Estimated by a model fitted to DFT

compound; symmetry; system; method; remark; result
alpha-Al2O3; -; Br_O–S_O center; surrogate HSE; -; pairing energy (positive if bound) for Br_O^-1 + S_O^0 → (Br_O-S_O)^-1 0.69 eV
diamond cubic Si; No. 227; C_i–Si_i center; estimated HSE; -; pairing energy (positive if bound) for C_i^0 + Si_i^+1 → (C_i-Si_i)^+1 3.22 eV
monoclinic HfO2; P21/c; vacancy of O next to interstitial Li; surrogate HSE; -; pairing energy (positive if bound) for V_O^+2 + Li_i^+1 → (V_O-Li_i)^+3 -0.17 eV
monoclinic ZrO2; No. 14; Ca_Zr–Li_i center; ML-HSE; -; pairing energy (positive if bound) for Ca_Zr^-2 + Li_i^+1 → (Ca_Zr-Li_i)^-1 0.68 eV
low quartz (SiO2); -; Ca_Si–O_i center; ML-predicted HSE; -; pairing energy (positive if bound) for Fermi energy at mid-gap 1.36 eV
4H-SiC; P63mc; Te on Si's site next to interstitial C; ML-predicted HSE; -; pairing energy (positive if bound) for neutral defects 2.46 eV
monoclinic Ga2O3; -; Cu_i–N_i center; estimated HSE; -; pairing energy (positive if bound) for Fermi level at the host's own trapped hole's level -1.13 eV
h-BN; P63/mmc; B on N's site next to Nb on B's site; ML-HSE; -; pairing energy (positive if bound) for B_N^0 + Nb_B^+1 → (B_N-Nb_B)^+1 2.85 eV
wurtzite AlN; P63mc; Nb on Al's site next to Zr on Al's site; ML-HSE; -; pairing energy (positive if bound) for Nb_Al^0 + Zr_Al^+1 → (Nb_Al-Zr_Al)^+1 0.56 eV
hexagonal La2O3; P-3m1; Na on La's site next to a vacancy of O; estimated HSE; shallow levels aren't counted; trap level E_t − E_v (-1/0) 4.14 eV
B4 ZnO; -; I_O–V_O center; ML-estimated HSE; -; pairing energy (positive if bound) for neutral defects 0.55 eV
wurtzite GaN; P63mc; B on Ga's site next to Nb on Ga's site; ML-HSE; -; pairing energy (positive if bound) for Fermi energy at the conduction band edge 0.3 eV
ordered Hf0.5Zr0.5O2; No. 7; Mg_Hf–Zr_O center, ordered arrangement of the alloy atoms; surrogate HSE; -; pairing energy (positive if bound) for Fermi energy at mid-gap 2.88 eV
Ge; Fd-3m; Br migration by the interstitial mechanism, diamond-cubic, charge -1; ML-estimated r²SCAN; -; migration barrier 1.18 eV
zinc-blende GaAs; No. 216; Re_Ga–Zn_Ga center; estimated HSE; -; pairing energy (positive if bound) for Fermi energy at the conduction band edge -0.06 eV
InP; F-43m; Ag migration by the interstitial mechanism, zinc-blende, charge +2; ML-predicted r²SCAN; -; migration barrier 0.6 eV
2H-WSe2; P63/mmc; Si on Se's site next to interstitial W; ML-HSE; -; pairing energy (positive if bound) for Si_Se^-1 + W_i^+1 → (Si_Se-W_i)^0 2.14 eV
fluorite CaF2; -; O_F–Ti_Ca center; estimated HSE; shallow levels aren't counted; trap level E_t − E_v (+2/+3) 1.21 eV